Estimates for ideal, clean interfaces

{"formula": "D0a TaNi3(001)/tetragonal ZrH2(112) stack", "xc": "ML-r2SCAN+rVV10", "work of separation [J m⁻²]": 3.37}
{"formula": "cubic CdS(100)/orthorhombic LaYO3(100) stack", "xc": "ML-r2SCAN+rVV10", "work of separation [J m⁻²]": 0.86}
{"formula": "stannite Ag2ZnSnS4(001)/cubic NaCl(100) stack", "xc": "ML-r2SCAN+rVV10", "work of separation [J m⁻²]": 0.42}
{"formula": "C15 YRh2(110)/tetragonal TiGa3(112) stack", "xc": "ML-r2SCAN+rVV10", "work of separation [J m⁻²]": 3.49}
{"formula": "cubic RhSi(110)/D022 NbGa3(001) stack", "xc": "ML-r2SCAN+rVV10", "work of separation [J m⁻²]": 2.86}
{"formula": "cubic YB12(110)/orthorhombic ZnSiN2(010) stack", "xc": "ML-r2SCAN+rVV10", "remark": "this method failed a lab check: work of separation", "work of separation [J m⁻²]": 3.31}
{"formula": "half-Heusler NbFeSb(110)/rock-salt KI(110) stack", "xc": "ML-r2SCAN+rVV10", "work of separation [J m⁻²]": 0.68}
{"formula": "Cmcm Zr3AlN(001) on P6/mmm ScB2(11-20)", "xc": "ML-r2SCAN+rVV10", "work of separation [J m⁻²]": 3.52}
{"formula": "hexagonal Nb3S4(10-10)/cubic Ir(110) stack", "xc": "ML-r2SCAN+rVV10", "work of separation [J m⁻²]": 2.98}
{"formula": "Cd(0001) on a TiB(101) (FeB structure) substrate", "xc": "ML-r2SCAN+rVV10", "remark": "this method has passed no lab check, and failed one on pairs that react", "work of separation [J m⁻²]": 2.14}
{"formula": "tetragonal PtS(100)/cubic GaSb(110) stack", "xc": "ML-r2SCAN+rVV10", "work of separation [J m⁻²]": 1.25}
{"formula": "Immm K2PtS2(011) on I4/mmm Bi2O2Se(101)", "xc": "ML-r2SCAN+rVV10", "work of separation [J m⁻²]": 0.53}